Neural-network predictions for possibly hypothetical materials (not calculations).

With ML-DFT-r2SCAN, we obtain for Hf2BiAs (P4mm) a R(450 nm) of 46.5 %.
Calculations on orthorhombic Ni2SnSi (#59) with ML-DFT-r2SCAN yield a R(450 nm) of 49.7 %.
Calculations on RhIr5C4 (C2/m) with ML-DFT-r2SCAN yield a R(450 nm) of 51.5 %.
With ML-DFT-r2SCAN, we obtain for Ga5Zn4 (I4/mmm) a R(450 nm) of 89.1 %.
Calculations on hexagonal V3In3Co8Ni4 (#186) with ML-DFT-r2SCAN yield a R(450 nm) of 61.1 %.
Calculations on rhombohedral La3Pm4Si9 (#166) with ML-DFT-r2SCAN yield a R(450 nm) of 47.8 %.
Calculations on orthorhombic Sr2Cu2ScAl (#72) with ML-DFT-r2SCAN yield a R(450 nm) of 50.0 %.
Calculations on TaCu4Ge2 (Cmmm) with ML-DFT-r2SCAN yield a R(450 nm) of 51.4 %.